Surrogate-model predictions

Task: estimate the ML-estimated DFT-HSE06 result for interstitial Mn next to interstitial O in alpha-Al2O3 in R-3c (remark: shallow levels aren't counted).
Answer: (−1/−2) double acceptor level above the valence band 6.51 eV

Q: What does ML-estimated DFT-HSE06 give for the Cu–La complex (Cu_Hf–La_Hf) in m-hafnia (remark: shallow levels aren't counted)?
A: The (0/−1) acceptor level above the valence band is 0.93 eV.

Q: What does ML-estimated DFT-HSE06 give for the B–B complex (B_Be–B_Be) in alpha-beryllia?
A: The association energy for B_Be⁻¹ + B_Be⁺¹ ⇌ (B_Be–B_Be)⁰ (positive if bound) is 1.85 eV.

Q: What does estimated DFT-HSE06 give for Al on Zr's site next to C on Zr's site in monoclinic ZrO2 in P21/c (remark: shallow levels aren't counted)?
A: The (+3/+2) triple donor level above the valence band is 0.47 eV.

Task: estimate the estimated DFT-HSE06 result for the Ge–K complex (Ge_Si–K_Si) in 4H-silicon carbide in P63mc (remark: shallow levels aren't counted).
Answer: (0/−1) acceptor level below the conduction band 2.11 eV

Task: estimate the surrogate DFT-HSE06 result for the O–Be complex (O_Se–Be_i) in 2H-tungsten diselenide.
Answer: association energy for Fermi level at the valence band maximum (positive if bound) 0.16 eV

Q: What does surrogate DFT-HSE06 give for the Ga–Na complex (Ga_i–Na_i) in hexagonal gallium(III) nitride?
A: The association energy for Ga_i⁺¹ + Na_i⁺¹ ⇌ (Ga_i–Na_i)⁺² (positive if bound) is -0.15 eV.

Q: What does ML-estimated DFT-HSE06 give for the Lu–Li complex (Lu_Si–Li_i) in α-quartz silicon dioxide?
A: The association energy for Fermi level at the valence band maximum (positive if bound) is -0.03 eV.

Task: estimate the ML-predicted DFT-HSE06 result for the Cu–Se complex (Cu_Zn–Se_O) in B4 zinc(II) oxide.
Answer: association energy for neutral defects (positive if bound) 0.39 eV

Q: What does ML-DFT-HSE06 give for vacancy-assisted diffusion of substitutional Cr on Si sites in diamond-cubic silicon (doubly positive)?
A: The migration barrier is 1.7 eV.

Q: What does ML-estimated DFT-HSE06 give for P on O's site next to Sn on Ga's site in beta-Ga2O3 in C2/m?
A: The association energy for P_O⁺⁵ + Sn_Ga⁺¹ ⇌ (P_O–Sn_Ga)⁺⁶ (positive if bound) is -1.65 eV.

Task: estimate the surrogate DFT-HSE06 result for the B–N complex (B_La–N_O) in hexagonal lanthana (remark: shallow levels aren't counted).
Answer: (+2/−1) transition level above the valence band 2.35 eV